compound, space group, method, remark, result
"orthorhombic LaLuO₃(100)/cubic Ge(100) heterointerface, fit 4", -, ML-r²SCAN+rVV10 with HSE06 band edges, -, valence band offset ΔEv (positive if lower in Ge) -3.48 eV
crystalline Mo3NbC4 on amorphous HfSiO4 with 4.5 O/nm² between them, -, ML-r2SCAN meta-GGA, a learned potential made the glass, work of separation with slabs frozen at the interface geometry 1.63 J m-2
Hf4Sn3, C2/m, ML-r2SCAN meta-GGA, -, resistivity ρ at 300 K 63 uOhm cm
triclinic SrSn(SO₄)₃, P1̄, ML-HSE06 hybrid DFT, -, high-frequency relative permittivity 2.46
trigonal La₂O₂S(0001)/tetragonal CuBSe₂(110) stack, -, ML-r²SCAN+rVV10, this method failed a lab check, work of interfacial separation 0.56 J m-2
CrTaO3, R-3, ML-r²SCAN+U and HSE06, -, low-frequency dielectric constant 17.0
"amorphous SiAlYON (24.4 at.% Si, 7.9 at.% Al, 5.3 at.% Y, 49.9 at.% O and 12.5 at.% N)", -, an ML model of a learned potential, -, mass density 2.97 g/cm^3
monoclinic H₁₄C₁₇BrN₂O₅, C2, ML-r²SCAN+rVV10, -, hole effective mass mp* 10.2 m_e